Machine-learning estimates for materials that may not exist.

Calculations on monoclinic Pb2Cs2O(O2)3 in P2/m with ML-r²SCAN+rVV10 yield a modulus of elasticity in shear of 15 GPa. Calculations on Pm-3m PbTiO3(110) on F-43m GaN(111)A with ML-r²SCAN+rVV10 with HSE06 band edges yield a valence band offset (film relative to the substrate) of -0.1 eV. With ML-DFT (r2SCAN), we obtain for triclinic Mg2B5O9Cl·H2O in P1 a bulk elastic modulus of 79 GPa. Calculations on the GaSb/Al0.0625Ga0.9375As0.125Sb0.875 interface, pseudomorphic on GaSb(110) with ML-HSE06 with spin–orbit coupling (remark: this method failed a lab check) yield a conduction band offset (second layer relative to the first layer) of -0.2 eV. With ML-r²SCAN+rVV10, we obtain for bilayer MgAl2Se4 (remark: this method failed a lab check) an energy per unit area required to separate the layers of 0.23 J/m2. Calculations on the (100) surface of C6H8InI2N4 in C2/c (from the bulk band edges) with ML-r²SCAN+rVV10 yield an ionization energy of 5.3 eV. Calculations on amorphous Si-Ta-Zr-O (cation ratio Si:Ta:Zr = 85:10:5) with ML-DFT (r2SCAN) (remark: a learned potential made the glass) yield an ε_s of 4.8. Calculations on amorphous Ta-Si-Ca-O (cation ratio Ta:Si:Ca = 77:16:7) with ML-r²SCAN with HSE06's shift (remark: a learned potential made the glass; this method failed a lab check) yield a predicted Tauc band gap of 4.8 eV. With ML-r²SCAN+rVV10, we obtain for amorphous boron silicon titanium aluminum oxide (B0.45Si0.37Ti0.12Al0.06O1.745) (remark: a learned potential made the glass) a density (d) of 2.2 g/cm3. Calculations on the (01-15) surface of rhombohedral NaYO2 in R-3m with ML-DFT (r2SCAN) yield an ionization energy of 4.5 eV. Calculations on AgPC2 in I-42d with ML-DFT (r2SCAN) yield a bulk elastic modulus of 159 GPa. Calculations on SnSe(100) (Pnma)/Zn2V2O7(110) with ML-r²SCAN+rVV10 with HSE06 band edges yield a valence band offset (film relative to the substrate) of 3.0 eV.